A fitted model's guesses for materials that may not exist (not first-principles results)

## Bi3 La1 Se6 (P21/m), Mg_Bi defect
ML-r²SCAN+rVV10 with HSE06 band edges results
remark: further charges may be stable
acceptor level (0/-) above Ev: 0.08 eV

## Ag1 In1 Te2 (Pna21), In_i defect
ML-r²SCAN with HSE06 band edges results
remark: further charges may be stable
donor level (+/0) above Ev: 1.06 eV